crystal; space group; system; theory; remark; result
GeSi2Sb3; C2/m; (001) surface; ML-r2SCAN; -; ionization potential 4.9 eV
ErYO2(SeO4); P21/c; -; ML-r²SCAN+rVV10; -; electron effective mass 0.8 m_e
Ra3MgSb2O9; P63/mmc; Ge on Sb's site, in the growth that favours it most; ML-r²SCAN with HSE06 band edges; further charges may be stable; formation energy with Fermi level in mid gap 0.9 eV
wurtzite BSb; -; interstitial B; ML-HSE06; further charges may be stable; transition level above valence band (+1/0) 0.3 eV
BeSiN2(010) contacted by MgB2(10-10); -; -; ML-r²SCAN+rVV10 with HSE06 band edges; this method failed a lab check; electron barrier 3.3 eV
ZnGa2SnAs4; I-4, tetragonal; -; ML-r²SCAN+rVV10; -; shear modulus 41 GPa
amorphous Si96P4 oxide; -; -; ML-r²SCAN+rVV10; a learned potential made the glass; Young's modulus 66 GPa
Mg2AgF8; P-1, triclinic; -; ML-r²SCAN+rVV10; -; hole mass 9 m_e
Sr0.5Pb0.5Hf0.25Ti0.75O3/LaAlO3 heterojunction, coherently strained to (001)-oriented BaHf0.25Ti0.75O3; -; -; an ML model of a dielectric-dependent hybrid + SOC; this method failed a lab check; electron barrier from the first layer into the second 1.6 eV
Ca3SiO(001)/hexagonal Si3N4(10-10) heterointerface; -; -; ML-r²SCAN+rVV10 with HSE06 band edges; -; valence offset (film less substrate) 3.0 eV
InGa2Te3; C2/m, monoclinic; N-for-Te substitution; ML-r²SCAN+rVV10 with HSE06 band edges; further charges may be stable; transition level above valence band (0/-1) 0.2 eV
Al2O3/CrTi interface; -; -; ML-r2SCAN; a learned potential made the glass; unrelaxed work of separation 3.6 J/m²
Ca2Co3O8; P222, orthorhombic; -; ML-r²SCAN+U; -; shear modulus 59 GPa
melt-quenched amorphous GaSeS (atomic ratio Ga:Se:S = 10:69:21); -; -; ML-r²SCAN+D3; a learned potential made the glass; formation energy -0.1 eV/atom
melt-quenched amorphous Al–Sr–La–O (31.6 at.% Al, 4.9 at.% Sr, 4.5 at.% La and 59 at.% O); -; -; ML-r²SCAN+rVV10; a learned potential made the glass; Young's modulus 111 GPa
La2Si2O7(011)/AgAlS2(101) stack; -; -; ML-r²SCAN+rVV10; this method failed a lab check; work of separation 1.1 J/m²
CuTe/Si(110), with Bi segregated at the interface; -; -; ML-r²SCAN with HSE06 band edges; this method failed a lab check; electron barrier 0.4 eV
(001) Cu3Se2 surface; P21/m, monoclinic; -; an ML model of the study of adsorption in HSE06+D4 (starting from r²SCAN's structures); -; adsorption energy of O by HSE06+D4 2.4 eV
a-SiO2/(La,Ta)Ox/a-HfO2 (La:Ta = 75:25 in the interlayer); -; -; ML-r2SCAN; "a learned potential made the glass; this method failed a lab check; the HfO2 is largely crystalline"; threshold shift -0.50 V
P4/mbm KAlF4(001) on P4/ncc Sr3SiO5(110); -; -; ML-r²SCAN+rVV10 with HSE06 band edges; -; valence offset (film less substrate) -4.6 eV
Pd6SnAu; C2/m, monoclinic; -; ML-r2SCAN; -; shear modulus 44 GPa
melt-quenched amorphous B–Si–Zn–O (16.6 at.% B, 14.6 at.% Si, 7.3 at.% Zn and 61.5 at.% O); -; -; ML-r²SCAN+rVV10; a learned potential made the glass; density 2.5 g/cm³
SbPPb2O7; P63cm, hexagonal; -; ML-r2SCAN; -; mean lattice thermal conductivity with one isotope of each element at 300 K by the Boltzmann equation in r2SCAN 1.1 W/(m K)
melt-quenched amorphous AgSbTe (atomic ratio Ag:Sb:Te = 32:24:44); -; -; ML-r²SCAN with HSE06's shift; "a learned potential made the glass; this method failed a lab check"; estimated Tauc gap 0.6 eV